formula & space group & case & method & remark & result \\
\hline
monoclinic CaCuInTe$_{3}$ & Cm, no. 8 & Cu self-interstitial & ML-HSE06 & further charges may be stable & transition level above valence band (+1/0) 1.25 eV \\
orthorhombic Ag$_{2}$SnSe$_{3}$ & Cmc2$_{1}$, no. 36 & - & ML-r2SCAN+rVV10 & without LO-TO splitting & top optical phonon 244 cm⁻¹ \\
trigonal Hf$_{2}$TiC$_{3}$ & P-3m1, no. 164 & - & ML-r2SCAN & - & resistivity at 300 K 14.1 μΩ cm \\
triclinic BiSbO$_{4}$ & P-1, no. 2 & - & ML-r2SCAN & - & mean lattice thermal conductivity with one isotope of each element at 300 K by the Boltzmann equation in r2SCAN 2.63 W/(m K) \\
monoclinic Ta$_{6}$Mn$_{4}$Pd$_{4}$Ru$_{3}$O & C2/m, no. 12 & - & ML-r2SCAN & - & plasma frequency 2.07 eV \\
a-Nb$_{0.7}$Si$_{0.3}$O$_{2.35}$/GaN interface & - & - & ML-r2SCAN with hybrid band edges & a learned potential made the glass; this method failed a lab check & electron barrier 1.02 eV \\
HfGe & P63/mmc & - & ML-r2SCAN & - & energy of formation -0.63 eV per atom \\
Cd(0001) deposited on Al$_{2}$O$_{3}$(0001) (corundum type) & - & - & ML-r2SCAN+rVV10 with HSE06 band edges & - & electron barrier 4.86 eV \\